SrCaGeBi₄SeS₈ (P2/c) by ML-r²SCAN+rVV10 -> bulk modulus 50 GPa
C₂₀H₁₄O₂ (P-1), F at the O position by ML-DD-RSH-CAM (remark: further charges may be stable) -> transition level above valence band (+1/0) 1.8 eV